CaTl (space group Pm$\bar{3}$m, cubic); ML-PBEsol; bulk resistivity at room temperature: 17 uOhm cm
SrY$_3$Zn$_{11}$Cu$_2$Ni (space group P4mm, tetragonal); ML-r²SCAN; bulk resistivity at room temperature: 28 uOhm cm
BaZn$_3$As$_2$ (space group C2/m, monoclinic); ML-r²SCAN; bulk resistivity at room temperature: 89 uOhm cm
BaZrFe$_5$Co$_5$ (space group R3m, rhombohedral); ML-PBEsol; bulk resistivity at room temperature: 42 uOhm cm
Sr2PdGa3 (space group Cm); ML-PBEsol; bulk resistivity at room temperature: 42 uOhm cm
LaMg$_4$Cu (space group Cmmm, orthorhombic); ML-r²SCAN; bulk resistivity at room temperature: 31 uOhm cm
Ti$_3$Si (space group Pm$\bar{3}$n, cubic); ML-r²SCAN; bulk resistivity at room temperature: 92 uOhm cm
LaFeSb (space group P$\bar{6}$m2, hexagonal); ML-PBEsol + SOC; bulk resistivity at room temperature: 118 uOhm cm
BaAuAl$_2$Si (space group I4mm, tetragonal); ML-r²SCAN; bulk resistivity at room temperature: 23 uOhm cm
Sc$_4$AgGa$_3$ (space group R$\bar{3}$m, rhombohedral); ML-r²SCAN; bulk resistivity at room temperature: 53 uOhm cm
Ga$_{13}$CuNiSn (space group P4$_2$/mnm, tetragonal); ML-r²SCAN; bulk resistivity at room temperature: 21 uOhm cm
Y8TiIn2Cu6Mo8 (space group P4mm); ML-r²SCAN; bulk resistivity at room temperature: 56 uOhm cm